# Values estimated by a neural network for real and hypothetical materials

Crystal	Theory	Grain boundary segregation free energy [eV]
Cu host with Ge solute at T = 550 K	ML-DFT (r2SCAN)	-0.39